Throughout this document, values are a machine-learned model's estimates of what the named functional would produce, not calculations or measurements. Some random noise has been added.

In the estimated HSE06 description of Li(Ge)–Li(i) in diamond-cubic germanium (Fd-3m, no. 227), the binding energy (neutral defects, positive = bound) is 1.8 eV.
For the complex formed by interstitial vanadium and sodium on a lattice site in cubic diamond (carbon), we find the estimated HSE06 Eb (neutral pair from neutral constituents, positive = bound) to be 7.10 eV.
According to estimated r2SCAN+rVV10, the relaxed separation work for In (101)/Al-terminated Ti2AlN (0001) with O at a dose of 1.3e15 cm^-2 between film and substrate (remark: this method has passed no lab check, and failed one on pairs that react) equals 0.30 J/m².
Question: For Au (001) on NiGe (011) with 5.6e14 atoms/cm² of N where the two meet (remark: not checked against measurements), what is the relaxed separation energy per unit area in estimated r²SCAN? Answer: 1.25 J/m².
For reference, the estimated HSE06 pair binding energy (neutral defects, positive if bound) for the C(Ge)-S(i) associate in germanium (Ge) is about 1.4 eV.
For Rh (111) in contact with TiN (001) across an interface containing an amount of Zr equivalent to 0.20 ML (remark: this method has passed no lab check, and failed one on pairs that react), the work of separation after relaxation at the estimated r2SCAN+rVV10 level of theory is 3.0 J/m².
